Estimated by a model fitted to DFT

Crystal	Symmetry	System	Functional	Result
GaN	-	Cl–F defect pair (Cl<sub>i</sub>–F<sub>i</sub>)	ML-predicted HSE06	binding energy E<sub>b</sub> (E<sub>F</sub> at the VBM, energy released on pairing) 0.53 eV
Si	-	C–Cl defect pair (C<sub>i</sub>–Cl<sub>i</sub>)	ML-estimated HSE06	binding energy E<sub>b</sub> (neutral defects, energy released on pairing) 2.21 eV
zinc-blende ZnS	F-43m	Al on Zn's site next to interstitial Na	estimated HSE06	binding energy E<sub>b</sub> (neutral defects, energy released on pairing) -0.3 eV
zinc-blende SiGe	F-43m	P on Si's site next to interstitial Cr, an ordered alloy	ML-estimated HSE06	binding energy E<sub>b</sub> (P<sub>Si</sub><sup>+</sup> + Cr<sub>i</sub><sup>+</sup> → (P<sub>Si</sub>–Cr<sub>i</sub>)<sup>2+</sup>, energy released on pairing) -0.23 eV
β-Ga<sub>2</sub>O<sub>3</sub>	-	P–Sn defect pair (P<sub>O</sub>–Sn<sub>Ga</sub>)	ML-estimated HSE06	binding energy E<sub>b</sub> (P<sub>O</sub><sup>+</sup> + Sn<sub>Ga</sub><sup>+</sup> → (P<sub>O</sub>–Sn<sub>Ga</sub>)<sup>2+</sup>, energy released on pairing) -0.36 eV
Ge	-	Al–Be defect pair (Al<sub>Ge</sub>–Be<sub>i</sub>)	ML-predicted HSE06	binding energy E<sub>b</sub> (E<sub>F</sub> at midgap, energy released on pairing) 0.87 eV
beta-N<sub>4</sub>Si<sub>3</sub>	P6<sub>3</sub>/m, No. 176	Ge–P defect pair (Ge<sub>Si</sub>–P<sub>Si</sub>)	ML-estimated HSE06	binding energy E<sub>b</sub> (E<sub>F</sub> at the CBM, energy released on pairing) -1.52 eV
hexagonal La<sub>2</sub>O<sub>3</sub>	-	B–Cl defect pair (B<sub>La</sub>–Cl<sub>O</sub>)	ML-estimated HSE06	binding energy E<sub>b</sub> (B<sub>La</sub><sup>+</sup> + Cl<sub>O</sub><sup>3+</sup> → (B<sub>La</sub>–Cl<sub>O</sub>)<sup>4+</sup>, energy released on pairing) 1.21 eV
α-quartz O<sub>2</sub>Si	P3<sub>2</sub>21, No. 154	F–Fe defect pair (F<sub>O</sub>–Fe<sub>Si</sub>)	surrogate HSE06	binding energy E<sub>b</sub> (E<sub>F</sub> at midgap, energy released on pairing) 2.25 eV
2H-Se<sub>2</sub>W	P6<sub>3</sub>/mmc, No. 194	Sc–Sc defect pair (Sc<sub>W</sub>–Sc<sub>W</sub>)	ML-HSE06	binding energy E<sub>b</sub> (Sc<sub>W</sub><sup>-</sup> + Sc<sub>W</sub><sup>0</sup> → (Sc<sub>W</sub>–Sc<sub>W</sub>)<sup>-</sup>, energy released on pairing) 0.87 eV
sapphire (Al<sub>2</sub>O<sub>3</sub>)	-	Be–O defect pair (Be<sub>Al</sub>–O<sub>i</sub>)	estimated HSE06	binding energy E<sub>b</sub> (E<sub>F</sub> at the CBM, energy released on pairing) -0.44 eV
MgO	Fm-3m	I on O's site next to N on O's site	estimated HSE06	binding energy E<sub>b</sub> (I<sub>O</sub><sup>+</sup> + N<sub>O</sub><sup>+</sup> → (I<sub>O</sub>–N<sub>O</sub>)<sup>2+</sup>, energy released on pairing) 0.78 eV